Rough figures, taken from calculations and perturbed at random.

For Cu<sub>3</sub>Al (100)/ZnV<sub>2</sub>O<sub>6</sub> (001) (remark: this method failed a lab check: a barrier's change between two metals on one substrate), the Schottky barrier height for electrons at the approximate r²SCAN+rVV10 with HSE06 band edges level of theory is about 0.66 eV.
For a system consisting of the a-Sc<sub>0.6</sub>Ti<sub>0.4</sub>O<sub>1.7</sub>/Si insulator-semiconductor interface (remark: a learned potential made the glass; this method failed its lab check), the approximate r²SCAN with hybrid band edges conduction band step from Si to Sc<sub>0.6</sub>Ti<sub>0.4</sub>O<sub>1.7</sub> is 0.44 eV.
Note on the Zr/AlP (001) interface (remark: this method failed a lab check: a barrier's change between two contacts on one III–V crystal; this method failed a lab check: a barrier's change between two nitrides or other such compounds on Si or Ge): Schottky barrier height for electrons with approximate r²SCAN with HSE06 band edges is about 0.73 eV.
Q: What is the approximate r²SCAN+rVV10 with HSE06 band edges Schottky barrier height for electrons for Rh (111) bonded to Sr-ended SrHfO<sub>3</sub> (101)? A: about 3.11 eV.
Method: approximate r²SCAN with HSE06 band edges; property: Schottky barrier height for electrons; structure: the ScPd/H-terminated diamond (111) interface (remark: this method failed its lab check); value: 4.38 eV.
For the Schottky barrier height for electrons for the TiPt<sub>8</sub>/SiGe (001) interface (remark: this method failed its lab check), the approximate r²SCAN with HSE06 band edges value is about 0.72 eV.
Applied to hexagonal NbN (10-10)/NaInSe<sub>2</sub> (10-14) (remark: this method failed a lab check: a barrier's change between two metals on one substrate), approximate r²SCAN+rVV10 with HSE06 band edges gives the Schottky barrier height for electrons as 1.22 eV.
The Schottky barrier height for electrons that approximate r²SCAN+rVV10 with HSE06 band edges assigns to monolayer arsenene on TaN(110) (remark: the sheet didn't stay whole; this method failed a lab check: a barrier's change between two contacts, against spectra) is 1.11 eV.
The predicted Schottky barrier height for electrons for ScS (100)/Cs<sub>2</sub>S<sub>3</sub> (010) (remark: this method failed a lab check: a barrier's change between two metals on one substrate), using approximate r²SCAN+rVV10 with HSE06 band edges, is 0.3 eV.
Note on the Au<sub>3</sub>Zn/Si (111) interface (remark: this method failed its lab check): Schottky barrier height for electrons with approximate r²SCAN with HSE06 band edges is about 0.5 eV.
Modelling the RhSi/3C-SiC (001) interface (remark: this method failed its lab check) with approximate r²SCAN with HSE06 band edges, one finds that the Schottky barrier height for electrons is about 0.53 eV.
The Schottky barrier height for electrons that approximate r²SCAN+rVV10 with HSE06 band edges assigns to In (101) bonded to GaN (11−20) is 1.08 eV.
The predicted Schottky barrier height for electrons for ZrRu on 6H-SiC(000-1) (remark: this method failed its lab check), using approximate r²SCAN with HSE06 band edges, is 1.42 eV.
The entry for CoGa<sub>3</sub> (001)/BiOCl (001) (remark: this method failed a lab check: a barrier's change between two metals on one substrate) records the approximate r²SCAN+rVV10 with HSE06 band edges Schottky barrier height for electrons as -0.59 eV.
